Output of a DFT surrogate (not simulated directly).

Zr2Ni12P7 (P-6) | ML-r²SCAN | bulk over shear modulus 2.57